{"compound": "Pm-3m BaNbO3(111) on Fm-3m HfN(100)", "method": "ML-r²SCAN+rVV10", "remark": "this method failed a lab check", "work per unit area to separate the interface into two free surfaces [J/m²]": 2.49}
{"compound": "rhombohedral Bi2Te3(0001)/orthorhombic Ag3PSe4(110) junction", "method": "ML-r²SCAN+rVV10", "remark": "this method failed a lab check", "work per unit area to separate the interface into two free surfaces [J/m²]": 0.26}
{"compound": "P213 RuSi(110) on I-42d CuInS2(101)", "method": "ML-r²SCAN+rVV10", "remark": "this method failed a lab check", "work per unit area to separate the interface into two free surfaces [J/m²]": 1.63}
{"compound": "cubic VH2(111)/hexagonal GaN(10-10) junction", "method": "ML-r²SCAN+rVV10", "remark": "this method failed a lab check", "work per unit area to separate the interface into two free surfaces [J/m²]": 1.54}
{"compound": "fcc Al(100)/cubic GaAs(110) junction", "method": "ML-r²SCAN+rVV10", "remark": "this method failed a lab check", "work per unit area to separate the interface into two free surfaces [J/m²]": 0.98}
{"compound": "cubic NaBr(100)/cubic InSb(100) junction", "method": "ML-r²SCAN+rVV10", "remark": "this method failed a lab check", "work per unit area to separate the interface into two free surfaces [J/m²]": 0.29}
{"compound": "P6/mmm ZrB2(10-11) on P42/nmc HfO2(100)", "method": "ML-r²SCAN+rVV10", "remark": "this method failed a lab check", "work per unit area to separate the interface into two free surfaces [J/m²]": 1.83}
{"compound": "rock-salt ErAs(100)/orthorhombic YGe3(010) junction", "method": "ML-r²SCAN+rVV10", "remark": "this method failed a lab check", "work per unit area to separate the interface into two free surfaces [J/m²]": 1.62}
{"compound": "Pna21 MgSiN2(100) on P2/c LuTaO4(11-1)", "method": "ML-r²SCAN+rVV10", "remark": "this method failed a lab check", "work per unit area to separate the interface into two free surfaces [J/m²]": 2.47}
{"compound": "TiSi2(001) [Fddd]/tetragonal Hf2Si(001) junction", "method": "ML-r²SCAN+rVV10", "remark": "this method failed a lab check", "work per unit area to separate the interface into two free surfaces [J/m²]": 4.45}
{"compound": "I41/a HfGeO4(001) on P63/mmc MoTe2(0001)", "method": "ML-r²SCAN+rVV10", "remark": "this method failed a lab check", "work per unit area to separate the interface into two free surfaces [J/m²]": 0.37}
{"compound": "cubic YZn(100)/rhombohedral RbPrSe2(0001) junction", "method": "ML-r²SCAN+rVV10", "remark": "this method failed a lab check", "work per unit area to separate the interface into two free surfaces [J/m²]": 0.22}
{"compound": "hexagonal Zn(0001)/zircon-type HfSiO4(100) junction", "method": "ML-r²SCAN+rVV10", "remark": "this method failed a lab check", "work per unit area to separate the interface into two free surfaces [J/m²]": 0.52}
{"compound": "orthorhombic Si2N2O(100)/tetragonal TeO2(101) junction", "method": "ML-r²SCAN+rVV10", "remark": "this method failed a lab check", "work per unit area to separate the interface into two free surfaces [J/m²]": 2.25}
{"compound": "Fm-3m Al(110) on Pnma GdGaO3(001)", "method": "ML-r²SCAN+rVV10", "remark": "this method failed a lab check", "work per unit area to separate the interface into two free surfaces [J/m²]": 1.88}
{"compound": "Pm-3m Sc3InN(110) on Pm-3m SrMg(110)", "method": "ML-r²SCAN+rVV10", "remark": "this method failed a lab check", "work per unit area to separate the interface into two free surfaces [J/m²]": 1.50}
{"compound": "hexagonal MgB2(10-11)/trigonal MgBr2(0001) junction", "method": "ML-r²SCAN+rVV10", "remark": "this method failed a lab check", "work per unit area to separate the interface into two free surfaces [J/m²]": 0.24}
{"compound": "rhombohedral CsICl2(01-12)/GaSe(0001) [P6_3/mmc] junction", "method": "ML-r²SCAN+rVV10", "remark": "this method failed a lab check", "work per unit area to separate the interface into two free surfaces [J/m²]": 0.16}
{"compound": "trigonal BeF2(10-10)/cubic K2PdCl6(111) junction", "method": "ML-r²SCAN+rVV10", "remark": "this method failed a lab check", "work per unit area to separate the interface into two free surfaces [J/m²]": 0.48}
{"compound": "rhombohedral RbNdSe2(0001)/cubic PbSe(100) junction", "method": "ML-r²SCAN+rVV10", "remark": "this method failed a lab check", "work per unit area to separate the interface into two free surfaces [J/m²]": 0.23}
{"compound": "hcp Os(0001)/monoclinic HfSe3(001) junction", "method": "ML-r²SCAN+rVV10", "remark": "this method failed a lab check", "work per unit area to separate the interface into two free surfaces [J/m²]": 1.56}
{"compound": "P-3m1 SiTe2(0001) on Pnma Nb2C(011)", "method": "ML-r²SCAN+rVV10", "remark": "this method failed a lab check", "work per unit area to separate the interface into two free surfaces [J/m²]": 2.38}
{"compound": "Pnma LaYO3(100) on I4/mmm Ba2ZrO4(001)", "method": "ML-r²SCAN+rVV10", "remark": "this method failed a lab check", "work per unit area to separate the interface into two free surfaces [J/m²]": 0.92}
{"compound": "fcc Pt(111)/tetragonal KN3(112) junction", "method": "ML-r²SCAN+rVV10", "remark": "this method failed a lab check", "work per unit area to separate the interface into two free surfaces [J/m²]": 0.75}